O-terminated diamond(100)–Zr interface; ML-DFT (r2SCAN); areal energy density of the interface -6.50 J m-2
GeS monolayer on a Ni(111) electrode; ML-r2SCAN+rVV10 with HSE06 band edges (remark: this method failed a lab check); Schottky barrier Φn 0.93 eV
amorphous Ge36Ga15Se49; ML-r2SCAN+rVV10 (remark: a learned potential made the glass); material density 4.84 g/cc
InAs(100)–YPt2 interface; ML-DFT (r2SCAN); areal energy density of the interface 0.38 J m-2